Machine-learning estimates, not calculations

ML-estimated HSE06 predicts that one Be atom in an interstitial position directly beside the N_O substitutional defect in low quartz (SiO2) has an association energy for N_O(-1) + Be_i(0) → N_O–Be_i(-1) of 0.55 eV.

ML-predicted HSE06 predicts that S occupying one Si site next to one Co atom in an interstitial position in silicon has a binding energy (positive if they attract) (S_Si(0) + Co_i(0) → S_Si–Co_i(0)) of 0.98 eV.

surrogate HSE06 gives the Al_Hf-O_i complex in monoclinic HfO2 (remark: shallow levels aren't counted) an energy of the +1/0 transition below the conduction band bottom of 4.31 eV.

estimated HSE06 predicts that Mg substituting for Hf paired with a missing Zr atom in HfZrO4 (space group Pc) (an ordered alloy) (remark: shallow levels aren't counted) has a location of ε(-3/-4) above the valence band edge of 2.1 eV.

ML-HSE06 predicts that the Cr_i-H_i complex in wurtzite GaN (space group P63mc) has a binding energy of the neutral pair of 1.88 eV.

ML-predicted HSE06 predicts that the N interstitial in the first coordination shell of substitutional Bi on the Si site in 4H-SiC has an association energy for Bi_Si(-1) + N_i(-1) → Bi_Si–N_i(-2) of -0.01 eV.

estimated HSE06 predicts that interstitial Fe beside substitutional P on the Sn sublattice in rutile SnO2 (space group P42/mnm) has a stabilization energy of the pair in P_Sn(+1) + Fe_i(+3) → P_Sn–Fe_i(+4) of -0.35 eV.

surrogate HSE06 gives Si on the Zr sublattice and one Li atom in an interstitial position on neighbouring sites in monoclinic ZrO2 (remark: shallow levels aren't counted) a ε(+1/-1) − E_V of 4.55 eV.